SnCaRb2O4 [#82] / ML-r2SCAN meta-GGA (remark: without LO-TO splitting) / top zone-centre optical mode 678 cm^-1